Output of a DFT surrogate:

Formula & Space group & Method & Remark & Result \\
\hline
BaHf$_{x}$Ti$_{1-x}$O$_{3}$ (x = 0.75)/KNbO$_{3}$, pseudomorphic on BiScO$_{3}$(001) & - & an ML model of a dielectric-dependent hybrid + SOC & this method failed a lab check & valence-band offset (first layer minus the second layer) -0.37 eV \\
CaCoAs2 & P4/nmm & ML-DFT (r2SCAN) & - & predicted band gap 0.00 eV \\
WMoO6 & R-3 & ML-hybrid DFT (HSE06) & - & ε$_{∞}$ 6.62 \\
rhombohedral CdCl$_{2}$(0001)/tetragonal CuBS$_{2}$(110) heterojunction & - & ML-r²SCAN+rVV10 with HSE06 band edges & - & valence-band offset (film minus the substrate) -2.74 eV \\
(10$\bar{1}$0)-oriented In$_{2}$Ge surface & P6$_{3}$/mmc, No. 194 & ML-DFT (r2SCAN) & - & work function φ 4.03 eV \\
BeGaInTe2Se2 & P1 & ML-r²SCAN+rVV10 & without LO-TO splitting & highest phonon wavenumber at q = 0 (without LO–TO splitting) 472 cm⁻¹ \\
tetragonal CdGeAs$_{2}$(100)/TiSi$_{2}$(001) [Fddd] & - & ML-r²SCAN+rVV10 & this method failed a lab check & work of separation 1.69 J/m² \\
Ta2Al3V2Zn & P1 & ML-DFT (r2SCAN) & - & shear modulus 81 GPa \\